Rough figures, taken from calculations and perturbed at random

Crystal & Space group & Case & Functional & Remark & Equilibrium binding energy at the valence band's top [eV] \\
\hline
wurtzite GaN & P63mc & Be at a Ga site paired with Ca at a Ga site & approximate HSE06 & the host may rearrange around Be_Ga–Ca_Ga(+1) & 1.2 \\